Estimated by a model fitted to DFT

ScAl3(110)/hexagonal NbN(10-12) interface by ML-predicted r2SCAN+rVV10 → ideal work of separation 3.7 J/m^2
LaSb(100)/bcc W(100) interface by ML-predicted r2SCAN+rVV10 → ideal work of separation 3.2 J/m^2
LaCu2(0001)/Ti(0001) interface by ML-predicted r2SCAN+rVV10 → ideal work of separation 3.6 J/m^2
Y(0001) on N-ended Ti3AlN(111) (antiperovskite structure) by ML-predicted r2SCAN+rVV10 (remark: this method has passed no lab check, and failed one on pairs that react) → ideal work of separation 3.1 J/m^2
CdTe(100)/ε-GaSe(0001) interface by ML-predicted r2SCAN+rVV10 → ideal work of separation 0.2 J/m^2
Fe(110)/Sr3As4(010) interface by ML-predicted r2SCAN+rVV10 (remark: this method failed a lab check: work of separation) → ideal work of separation 1.5 J/m^2
Rh(100)/Mo2GaC(10-10) interface by ML-predicted r2SCAN+rVV10 → ideal work of separation 3.4 J/m^2
Pca21 Bi2MoO6(120) on Pbcm PbO(100) by ML-predicted r2SCAN+rVV10 → ideal work of separation 0.4 J/m^2
FeNi3(111)/PdTe(0001) interface by ML-predicted r2SCAN+rVV10 → ideal work of separation 2.7 J/m^2
Pmc21 ScAlN2(110) [wurtzite (10-10)] on Fm-3m Mg2Sn(110) by ML-predicted r2SCAN+rVV10 → ideal work of separation 2.1 J/m^2
ThSe2(100)/HfSiO4(110) interface by ML-predicted r2SCAN+rVV10 → ideal work of separation 0.8 J/m^2
Cu6Sn5(100)/NaBr(110) interface by ML-predicted r2SCAN+rVV10 (remark: this method failed a lab check: work of separation) → ideal work of separation 0.4 J/m^2
MoP(10-11)/Sc3InN(111) interface by ML-predicted r2SCAN+rVV10 → ideal work of separation 3.5 J/m^2
Tl(0001)/Na2S(111) interface by ML-predicted r2SCAN+rVV10 (remark: this method failed a lab check: work of separation) → ideal work of separation 0.4 J/m^2
MgI2(0001)/PdF4(100) interface by ML-predicted r2SCAN+rVV10 → ideal work of separation 0.4 J/m^2
Ccce AuSn4(110) on P63/mmc Hf(0001) by ML-predicted r2SCAN+rVV10 → ideal work of separation 3 J/m^2